Estimated by a model fitted to DFT

{"compound": "Cu (100)/Pt2Si (100)", "method": "ML-predicted r2SCAN+rVV10", "work of separation [J m⁻²]": 3.13}
{"compound": "IrGe4 (10-11)/Ba2PbO4 (001)", "method": "ML-predicted r2SCAN+rVV10", "remark": "this method failed a lab check: work of separation", "work of separation [J m⁻²]": 1.36}
{"compound": "P63mc Ru7B3(11-20) on Fd-3m ZrW2(110)", "method": "ML-predicted r2SCAN+rVV10", "work of separation [J m⁻²]": 6.37}
{"compound": "TmTl (111)/RuO2 (110)", "method": "ML-predicted r2SCAN+rVV10", "work of separation [J m⁻²]": 4.17}
{"compound": "ScPt3 (100)/TbZn (110)", "method": "ML-predicted r2SCAN+rVV10", "work of separation [J m⁻²]": 4.05}
{"compound": "TiW (110) [bcc (110)]/HgCdTe2 (112) [zincblende (110)]", "method": "ML-predicted r2SCAN+rVV10", "remark": "this method failed a lab check: work of separation", "work of separation [J m⁻²]": 2.25}
{"compound": "Fm-3m Al(110) on Fddd TiSi2(111)", "method": "ML-predicted r2SCAN+rVV10", "work of separation [J m⁻²]": 2.03}
{"compound": "Mo (111)/InSe (0001) [P6_3/mmc]", "method": "ML-predicted r2SCAN+rVV10", "remark": "this method failed a lab check: work of separation", "work of separation [J m⁻²]": 1.68}